Estimated by a model fitted to DFT

When P4/nmm TaMoN(001) deposited on P6/mmm AlB2(0001) is calculated with surrogate r²SCAN+rVV10, the work of separation is 2.09 J/m².
When P4/mmm TiAl(101) deposited on Fm-3m LiCl(100) is calculated with surrogate r²SCAN+rVV10 (remark: this method failed a lab check: work of separation), the work of separation is 0.41 J/m².